ML-r²SCAN+U and HSE06 predicts that Fr2VOF4·H2O in No. 15 has a low-frequency dielectric constant of 7.3.
ML-r²SCAN+rVV10 and HSE06 predicts that TlYS2 in No. 166 has a low-frequency dielectric constant of 21.3.
ML-r2SCAN predicts that K3Bi3SnS8 in No. 166 has a low-frequency dielectric constant of 28.1.
ML-r2SCAN predicts that Li3Al5Ga10Se24 in No. 67 has a low-frequency dielectric constant of 9.3.
ML-r2SCAN gives Sc(C2N3)(CN2) in No. 15 a low-frequency dielectric constant of 10.8.
ML-HSE06 predicts that PdHf2O6 in No. 136 has a low-frequency dielectric constant of 18.6.
ML-HSE06+D3 predicts that SrBiO2I in No. 62 has a low-frequency dielectric constant of 13.8.
ML-r2SCAN gives Bi2B4O9 in No. 55 a low-frequency dielectric constant of 13.2.